Co3NiS4 (space group I-42m) was studied in ML-r2SCAN+rVV10, where its magnetic moment per atom equals 0.003 μB/atom. Within ML-r²SCAN, Y4FeCuS8 (space group Pm) (at 300 K) is found to have a frequency at 50% cumulative lattice thermal conductivity of 39.4 cm⁻¹. Within ML-r²SCAN, Cu5BiS4 (space group Pmmn) is found to have a lattice vibrational free energy at 200 K of 0.1 meV atom⁻¹. In2PoS4 (space group I4/m) (at 300 K) was studied in ML-r²SCAN, where its median group velocity vg of the heat carriers equals 1.72 km/s. Zn2IrNi (space group I4/mmm) was studied in ML-r²SCAN, where its optical reflectivity R at 633 nm equals 60.6 %. Within ML-r²SCAN, Ga3Mg7P3S7 (space group Pmm2) is found to have an E_coh of 3.80 eV/atom. Within ML-r²SCAN, Sn3Sr3Ge4B6O25 (space group R-3) (at 300 K) is found to have a Γ_4ph as a percentage of Γ_total for heat-carrying phonons of 10.5. KInPHO5 (space group R3) was studied in ML-r²SCAN, where its estimated lowest direct bandgap equals 4.16 eV. Y3LaB12 (space group P312) was studied in ML-r²SCAN, where its optical reflectivity R at 633 nm equals 36.9 %. Within ML-r²SCAN, Bi2ZrHf4Ca (space group R-3m) is found to have an optical reflectivity R at 550 nm of 47.4 %. Within ML-r²SCAN, KCaGeO4H (space group C2/m) is found to have a binding energy of the electron polaron of 152 meV. Within ML-r²SCAN, Zn8Hf3Y5 (space group P4mm) is found to have a ρ·λ of 23.2 ×10⁻¹⁶ Ω m².